Approximate values: calculated results with some random noise added.

The binding energy (positive if they attract) (v_O(-1) + v_O(-1) → v_O–v_O(-2)) for the vacancy-vacancy pair (Va_O–Va_O) in ferroelectric orthorhombic hafnia, according to approximate r2SCAN, is 0.2 eV.
The approximate HSE06 result for the binding energy (positive if they attract) (Fermi level at the valence band's top) of the vacancy-zinc pair (Va_In–Zn_Ga) in CuAu-I ordered In₀.₅Ga₀.₅As (an ordered alloy) (remark: Zn_Ga–v_In(0) can rearrange into a lower defect; the host may rearrange around Zn_Ga–v_In(0); v_In can rearrange into a lower defect) is 0.84 eV.
Checked the approximate HSE06 binding energy (positive if they attract) (Fermi level at the valence band's top) for the hydrogen-yttrium pair (Hᵢ–Y_Hf) in hafnon (hafnium orthosilicate) and got about 0.19 eV.
The predicted binding energy (positive if they attract) (Fermi level at the conduction band's bottom) for the vacancy-silicon pair (Va_O–Si_Ga) in IGZO (InGaZnO₄) (No. 10, an ordered alloy), using approximate HSE06, is 0.5 eV.
Turning to the fluorine-chlorine pair (Fᵢ–Cl_O) in monoclinic zirconium dioxide (remark: the host may rearrange around Cl_O(+3); F_i(+1) can rearrange into a lower defect; F_i can rearrange into a lower defect), the approximate HSE06 binding energy (positive if they attract) (Fermi level at the host's own trapped hole's level) amounts to about 1.5 eV.
The approximate r2SCAN functional places the binding energy (positive if they attract) (B_Si(-1) + Bi_Si(+1) → B_Si–Bi_Si(0)) for B on Si's site next to Bi on Si's site in diamond cubic Si (Fd-3m) at 0.75 eV.
Based on approximate HSE06, the binding energy (positive if they attract) (Ga_Ge(-1) + Sn_Ge(0) → Ga_Ge–Sn_Ge(-1)) for Ga on Ge's site next to Sn on Ge's site in diamond-cubic Ge (Fd-3m) is estimated at about 0.45 eV.
We consider the vacancy-tungsten pair (Va_O–W_Hf) in ordered Hf₀.₅Zr₀.₅O₂ (No. 7, an ordered alloy), for which the approximate PBE0 binding energy (positive if they attract) (W_Hf(0) + v_O(+2) → W_Hf–v_O(+2)) is about 0.53 eV.
For the vacancy-magnesium pair (Va_O–Mg_Zn) in wurtzite zinc(II) oxide (No. 186), the approximate HSE06 binding energy (positive if they attract) (Mg_Zn(0) + v_O(+2) → Mg_Zn–v_O(+2)) is -0.3 eV.
Note on C on Ge's site next to C on Ge's site in diamond-cubic Ge (Fd-3m): binding energy (positive if they attract) (Fermi level at the conduction band's bottom) with approximate HSE06 is -0.50 eV.
Question: For the nitrogen-chlorine pair (N_S–Cl_S) in 2H-molybdenum disulphide, what is the binding energy (positive if they attract) (Cl_S(+1) + N_S(-1) → Cl_S–N_S(0)) in approximate HSE06? Answer: about 0.94 eV.
The approximate HSE06 prediction for the binding energy (positive if they attract) (Fermi level at the valence band's top) of the magnesium-carbon pair (Mg_Si–C_O) in low quartz (silicon dioxide) (remark: C_O–Mg_Si(+2) has rearranged away from the named sites; C_O–Mg_Si(+2) may not be converged; the host may rearrange around Mg_Si(+1); a lower state of Mg_Si(+1) may be missing) is 7.8 eV.
Density functional theory with approximate HSE06 puts the binding energy (positive if they attract) (Fermi level at the conduction band's bottom) for the vacancy-iron pair (Va_N–Fe_Ga) in hexagonal gallium(III) nitride at about 1.49 eV.
Evaluating the binding energy (positive if they attract) (C_S(0) + Mo_W(0) → C_S–Mo_W(0)) for the molybdenum-carbon pair (Mo_W–C_S) in tungstenite (tungsten disulphide) (No. 194) with approximate HSE06 gives 0.19 eV.
